Q: What does ML-r2SCAN give for a (010)-oriented surface of hexagonal Cu (P63/mmc)?
A: The vacuum work function is 4.58 eV.

Task: estimate the ML-r2SCAN+rVV10 result for a (230)-oriented surface of orthorhombic SnGaNi2 (Pmn21).
Answer: vacuum work function 4.59 eV

Q: What does ML-r2SCAN give for a (11-22)-oriented surface of hexagonal Co3TiB2 (P6/mmm)?
A: The vacuum work function is 4.63 eV.

Task: estimate the ML-r2SCAN result for a (010)-oriented surface of orthorhombic Ti4CN2 (Cmcm).
Answer: vacuum work function 3.60 eV

Q: What does ML-r2SCAN give for a (301)-oriented surface of tetragonal Pd4NiBa3 (I4/mmm)?
A: The vacuum work function is 2.33 eV.

Q: What does ML-r2SCAN+rVV10 give for a (111)-oriented surface of cubic ZnNbCo2 (Fm-3m)?
A: The vacuum work function is 4.46 eV.

Task: estimate the ML-r2SCAN result for the (011) surface of ThTcNaH2 (Cmcm).
Answer: vacuum work function 2.86 eV

Task: estimate the ML-r2SCAN result for a (102)-oriented surface of tetragonal VNbSi (P4/nmm).
Answer: vacuum work function 4.31 eV

Task: estimate the ML-r2SCAN result for a (112)-oriented surface of tetragonal Rh4Mg8La (I4/mmm).
Answer: vacuum work function 3.49 eV

Q: What does ML-r2SCAN give for a (116)-oriented surface of tetragonal Ru3Si4 (I4122)?
A: The vacuum work function is 4.76 eV.

Q: What does ML-r2SCAN give for the (001) surface of PtAuSn6 (C2/m)?
A: The vacuum work function is 4.37 eV.

Task: estimate the ML-r2SCAN result for a (610)-oriented surface of orthorhombic Rh5RuSb6 (Pmc21).
Answer: vacuum work function 4.78 eV

Q: What does ML-r2SCAN give for a (013)-oriented surface of orthorhombic Al6ZnRu5 (Immm)?
A: The vacuum work function is 4.55 eV.

Task: estimate the ML-r2SCAN result for the (001) surface of Sn2Sc (I4/mmm).
Answer: vacuum work function 4.47 eV

Task: estimate the ML-r2SCAN result for a (10-17)-oriented surface of rhombohedral V8SN4 (R-3m).
Answer: vacuum work function 3.80 eV

Q: What does ML-r2SCAN give for the (100) surface of LaPd2Sb2 (Cmmm)?
A: The vacuum work function is 4.15 eV.